| formula | space group | case | functional | E$_f$ [eV] |
|---|---|---|---|---|
| Ti₆Mn₃Pt₃Rh₂C | No. 123 | neutral missing platinum atom, Pt-rich limit | ML-r2SCAN meta-GGA | 2.8 |
| AgHg2InSe4 | Cm | neutral Ag vacancy, Ag-rich | ML-r2SCAN+rVV10 | 0.6 |
| Os$_3$Sc$_2$Si$_4$W | C222 | neutral $\mathrm{v_{Sc}}$ defect, Sc-rich limit | ML-r2SCAN meta-GGA | 4.2 |
| Ag$_4$Si$_7$Ti$_4$ | I4/mmm | neutral $\mathrm{v_{Ti}}$ defect, Ti-rich limit | ML-r2SCAN meta-GGA | 2.8 |
| N$_4$TiY$_3$ | Pmm2 | neutral $\mathrm{v_{N}}$ defect, N-rich limit | ML-GGA-PBEsol | 3.6 |
| Ca$_2$F$_4$S$_3$W | Cc | neutral $\mathrm{v_{S}}$ defect, S-rich limit | ML-r2SCAN meta-GGA | 1.6 |
| BiPdF6 | Fm-3m | neutral F vacancy, F-rich | ML-r2SCAN meta-GGA | 2.5 |
| Al$_6$Pd | Cmcm | neutral $\mathrm{v_{Pd}}$ defect, Pd-rich limit | ML-r2SCAN meta-GGA | 2.8 |
| Ca$_2$P$_3$Pt$_7$Zn | I-4m2 | neutral $\mathrm{v_{P}}$ defect, P-rich limit | ML-r2SCAN meta-GGA | 2.4 |
| Cu$_7$O$_8$Ra | P3m1 | neutral $\mathrm{v_{O}}$ defect, O-rich limit | ML-r2SCAN meta-GGA | 2.0 |
| AsGa$_2$La$_4$NSb$_6$ | P3m1 | neutral $\mathrm{v_{Sb}}$ defect, Sb-rich limit | ML-r2SCAN meta-GGA | 1.0 |
| Cu$_2$Mg$_9$O$_{14}$Zn$_4$ | C2/m | neutral $\mathrm{v_{Mg}}$ defect, Mg-rich limit | ML-r2SCAN meta-GGA | 5.1 |
| CuPd$_{12}$Sc$_3$ | P4/mmm | neutral $\mathrm{v_{Cu}}$ defect, Cu-rich limit | ML-r2SCAN meta-GGA | 1.2 |
| Yb3Ni4P4 | Immm | neutral P vacancy, P-rich | ML-r2SCAN meta-GGA | 3.2 |
| Ba$_2$Ge$_7$In$_3$MgSr$_2$ | P-4m2 | neutral $\mathrm{v_{In}}$ defect, In-rich limit | ML-r2SCAN meta-GGA | 0.5 |
| K3NbS4 | Pnma | neutral S vacancy, S-rich | ML-r2SCAN meta-GGA | 3.9 |
| Ba$_8$O$_{24}$Ta$_7$ | P3m1 | neutral $\mathrm{v_{O}}$ defect, O-rich limit | ML-r2SCAN meta-GGA | 6.2 |
| silicon(II) oxide (SiO) | P4/nmm | neutral $\mathrm{v_{O}}$ defect, O-rich limit | ML-r2SCAN+rVV10 | 5.4 |
| KLaNaS$_5$Ta | P4/nmm | neutral $\mathrm{v_{Na}}$ defect, Na-rich limit | ML-r2SCAN meta-GGA | 3.2 |
| Au$_2$HgTh$_2$ | P4/mbm | neutral $\mathrm{v_{Th}}$ defect, Th-rich limit | ML-r2SCAN meta-GGA | 2.5 |
| CoS$_4$W | Amm2 | neutral $\mathrm{v_{S}}$ defect, S-rich limit | ML-r2SCAN+rVV10 | 1.8 |
| As$_3$ScSe$_6$ | P2$_1$/m | neutral $\mathrm{v_{Sc}}$ defect, Sc-rich limit | ML-r2SCAN+rVV10 | 5.7 |
| BaHgH4C10O9 | Cmc21 | neutral O vacancy, O-rich | ML-HSE06 hybrid DFT | 2.4 |
| Gd9V2Co3MoO26 | P-42c | neutral O vacancy, O-rich | ML-r2SCAN meta-GGA | 2.4 |